Estimates for ideal, clean interfaces

{"formula": "film of Ti6Ge5(011) (Ibam) on PbI2(0001) (P6_3mc) [4H polytype]", "xc": "ML-predicted r²SCAN+rVV10", "remark": "this method failed a lab check: work of separation", "work of separation [J m-2]": 1.01}
{"formula": "film of RhSi(110) (P2_13) on CuI(110) (F-43m)", "xc": "ML-predicted r²SCAN+rVV10", "remark": "this method failed a lab check: work of separation", "work of separation [J m-2]": 0.88}
{"formula": "film of ThSe(100) (Fm-3m) on TiN(100) (Fm-3m)", "xc": "ML-predicted r²SCAN+rVV10", "work of separation [J m-2]": 1.24}
{"formula": "film of BaSiF6(11-20) (R-3m) on V2O5(001) (P2_1/m)", "xc": "ML-predicted r²SCAN+rVV10", "work of separation [J m-2]": 0.15}